Estimated by a model fitted to DFT

ScSe(100) (Fm-3m) with a NiSi2(110) (Fm-3m) overlayer | ML-estimated r²SCAN+rVV10 | W_sep 1.57 J/m2
P21/m HfTe3(001) on R-3m RbDyS2(10-14) | ML-estimated r²SCAN+rVV10 (remark: this method failed a lab check: work of separation) | W_sep 0.41 J/m2
TiTe2(0001) (P-3m1) with a Mo5Ge3(110) (I4/mcm) overlayer | ML-estimated r²SCAN+rVV10 | W_sep 1.22 J/m2
MgO(100) (Fm-3m) with a Zr3Al3C5(0001) (P6_3/mmc) overlayer | ML-estimated r²SCAN+rVV10 (remark: this method failed a lab check: work of separation) | W_sep 1.22 J/m2
BiVO4(110) (C2/c) with a Cd(0001) (P6_3/mmc) overlayer | ML-estimated r²SCAN+rVV10 (remark: this method failed a lab check: work of separation) | W_sep 0.6 J/m2
Mg(0001) on Sn-terminated orthorhombic perovskite-type SrSnO3(010) | ML-estimated r²SCAN+rVV10 (remark: this method failed a lab check: a work of adhesion's change between two substrates) | W_sep 2.53 J/m2
PbTiO3(100) (P4mm) with a MnO2(100) (P4_2/mnm) overlayer | ML-estimated r²SCAN+rVV10 | W_sep 1.31 J/m2
ScPd3(100) (Pm-3m) with a Ta5B6(010) (Cmmm) overlayer | ML-estimated r²SCAN+rVV10 | W_sep 4.18 J/m2
SiC(100) (F-43m) with a MoTe2(0001) (P6_3/mmc) overlayer | ML-estimated r²SCAN+rVV10 | W_sep 1.35 J/m2
MgV2O6(001) (C2/m) with a Sr4P2O(001) (I4/mmm) overlayer | ML-estimated r²SCAN+rVV10 | W_sep 1.33 J/m2
Pm-3m HfIr3(110) on Pnnm InS(100) | ML-estimated r²SCAN+rVV10 (remark: this method failed a lab check: work of separation) | W_sep 2.39 J/m2
P42/n Zr3Ge(100) on P41212 SiO2(001) | ML-estimated r²SCAN+rVV10 (remark: this method failed a lab check: work of separation) | W_sep 2.66 J/m2
Zr5Te6(11-20) (P-3m1) with a Zr2Se(110) (Pnnm) overlayer | ML-estimated r²SCAN+rVV10 | W_sep 2.28 J/m2
Ga4GeO8(201) (C2/m) with a Rb2S(111) (Fm-3m) overlayer | ML-estimated r²SCAN+rVV10 | W_sep 0.54 J/m2
Bi2GeTe4(0001) (R-3m) with a Nb3Sn(100) (Pm-3n) overlayer | ML-estimated r²SCAN+rVV10 (remark: this method failed a lab check: work of separation) | W_sep 2.06 J/m2
Fm-3m InTe(100) on P-62m CaAgP(10-10) | ML-estimated r²SCAN+rVV10 (remark: this method failed a lab check: work of separation) | W_sep 1.16 J/m2
P-3m1 TiTe2(0001) on P63/mcm Ti5Si3(0001) | ML-estimated r²SCAN+rVV10 | W_sep 1.69 J/m2
Ba3P4(010) (Fdd2) with a MoB2(10-14) (R-3m) overlayer | ML-estimated r²SCAN+rVV10 (remark: this method failed a lab check: work of separation) | W_sep 1.69 J/m2
ScGe(001) (Cmcm) with an Al(110) (Fm-3m) overlayer | ML-estimated r²SCAN+rVV10 | W_sep 1.65 J/m2
NdAlO3(10-11) (R-3c) with a WS2(0001) (P6_3/mmc) overlayer | ML-estimated r²SCAN+rVV10 | W_sep 0.39 J/m2
TaSb2(10-1) (C2/m) with a Li(100) (Im-3m) overlayer | ML-estimated r²SCAN+rVV10 | W_sep 1.8 J/m2
TaP(001) (I4_1md) with a LaSb(100) (Fm-3m) overlayer | ML-estimated r²SCAN+rVV10 | W_sep 2.94 J/m2
TaAs2(10-1) (C2/m) with a Pt2Si3(0001) (P6_3/mmc) overlayer | ML-estimated r²SCAN+rVV10 | W_sep 1.48 J/m2
Re(0001) (P6_3/mmc) with a Cr3Si(111) (Pm-3n) overlayer | ML-estimated r²SCAN+rVV10 | W_sep 5.33 J/m2
Fm-3m TaC(100) on C2/m Ni3Sn4(20-1) | ML-estimated r²SCAN+rVV10 | W_sep 1.72 J/m2
La(001) on matlockite-type LaOBr(001) | ML-estimated r²SCAN+rVV10 (remark: this method failed a lab check: a work of adhesion's change between two substrates) | W_sep 0.62 J/m2
TiS2(0001) (P-3m1) with a ThIr5(0001) (P6/mmm) overlayer | ML-estimated r²SCAN+rVV10 (remark: this method failed a lab check: work of separation) | W_sep 2.24 J/m2
TiN(100) (Fm-3m) with a TiIr3(110) (Pm-3m) overlayer | ML-estimated r²SCAN+rVV10 | W_sep 3.01 J/m2
RuAl(100) (Pm-3m) with a Ni2In3(01-11) (P-3m1) overlayer | ML-estimated r²SCAN+rVV10 | W_sep 4.16 J/m2
AgCd2GaS4(100) (Pmn2_1) with a ZrN(100) (Fm-3m) overlayer | ML-estimated r²SCAN+rVV10 (remark: this method failed a lab check: work of separation) | W_sep 1.32 J/m2
Fm-3m PaN(111) on Fm-3m ThSe(100) | ML-estimated r²SCAN+rVV10 | W_sep 1.95 J/m2
SnS2(0001) (P-3m1) with a Na2PtO2(010) (Immm) overlayer | ML-estimated r²SCAN+rVV10 | W_sep 0.65 J/m2